Properties predicted by machine learning for possibly hypothetical materials

Calculations on monolayer GaS contacted by Zn(10-10) with ML-r2SCAN+rVV10 yield an energy per unit area to separate the interface into unrelaxed slabs of 0.3 J m-2.

With ML-r2SCAN+rVV10, we obtain for monolayer MoS2 contacted by Fe(100) an energy per unit area to separate the interface into unrelaxed slabs of 1.6 J m-2.